{"compound": "PdBi₂/AlGaN₂(0001) Schottky contact", "method": "ML-DFT-r2SCAN", "interface energy per unit area [J/m2]": 1.61}